compound	functional	ideal work of separation (unrelaxed) [J/m^2]
ML GaSe supported on Ag (100)	ML-r2SCAN+rVV10	0.52
ML PdSe2 supported on TaN (100)	ML-r2SCAN+rVV10	3.73
ML PdSe2 supported on Pt (100)	ML-r2SCAN+rVV10	2.27
monolayer GeS on Pt(111)	ML-r2SCAN+rVV10	2.30
ML HfSe2 supported on Tl (10-10)	ML-r2SCAN+rVV10	0.48
monolayer GeSe on Pt(100)	ML-r2SCAN+rVV10	3.01
ML ZrSe2 supported on Mg (10-10)	ML-r2SCAN+rVV10	0.80
ML MoSi2N4 supported on PdTe2	ML-r2SCAN+rVV10	0.27